Q: What does ML-r²SCAN give for Ca2Co4Ni6As2S5 [Pm]?
A: The volume is 14.4 Å³/atom.